Approximate values from a learned model for materials that may not exist (not simulated directly):

Task: estimate the ML-r2SCAN result for Y3Mg3IrCdGe (space group P-6).
Answer: interband contribution to ε2 at 1 eV 28.8

Task: estimate the ML-r2SCAN result for Y9Co3Si12AgP3 (space group P3m1).
Answer: interband contribution to ε2 at 1 eV 22.7